{"compound": "amorphous Fe48B38Ti5P9", "method": "ML-r²SCAN", "remark": "a learned potential made the glass", "formation energy relative to the pure elements [eV atom⁻¹]": -0.11}
{"compound": "KTaO3/Ba0.5Sr0.5TiO3 on SrZrO3(001)", "method": "an ML model of a dielectric-dependent hybrid with spin–orbit coupling", "remark": "this method failed a lab check", "VBO (KTaO3 − Ba0.5Sr0.5TiO3) [eV]": -0.27}